Source of all values: a machine-learned model estimating the named method's output, not calculations or measurements. Some random noise has been added.

At the ML-HSE06 hybrid DFT level, the binding energy of the complex for neutral defects (positive means attraction) for a defect pair of substitutional palladium and interstitial hydrogen in Ge is 1.56 eV.
Estimated binding energy (positive if they attract) (between neutral defects) for Sn on B's site next to interstitial Mn in h-BN (P63/mmc) (ML-HSE06 hybrid DFT): about 2.03 eV.
The ML-r2SCAN meta-GGA data give the segregation energy (dopant energy at the best interface site minus that inside the semiconductor) for one F atom in an interstitial position at the plane of contact between ScPt3 and Ge(100) (remark: an idealized interface) as about -0.2 eV.
This section concerns Ir(111) on CeO2(111) with F impurities at 9.0e14 cm⁻² trapped beneath the film (remark: this method failed a lab check: a work of adhesion's change between two substrates), whose film-substrate work of separation (including relaxation, with the impurity remaining on the surface where it is more stable) in ML-r²SCAN+rVV10 is 1.6 J m-2.
In ML-r²SCAN+rVV10, the relaxed work of adhesion associated with Ir(001) in contact with corundum-structured Ga2O3(11-20) across an interface containing O at 3/4 monolayer coverage (remark: this method failed a lab check: a work of adhesion's change between two substrates) is 0.80 J m-2.
In the case of the W-Ru pair (W_i–Ru_i) in zinc-blende Si0.5Ge0.5 (modeled as an ordered alloy), the binding energy for neutral pair from neutral constituents (positive if bound) from ML-HSE06 hybrid DFT is about 1.02 eV.
If you need the E_b for neutral pair from neutral constituents (> 0 is attractive) for a Be dopant on a Ge site paired with a Ta dopant on a Ge site in zincblende SiGe (an ordered alloy), ML-HSE06 hybrid DFT gives 1.6 eV.
The ML-r2SCAN meta-GGA number for the solute segregation energy (energy with the dopant at its preferred interface site less that with it in the semiconductor) of an interstitial Ru atom at an interface site in the CoSi/Ge(100) stack (remark: an idealized interface) is -2.41 eV.
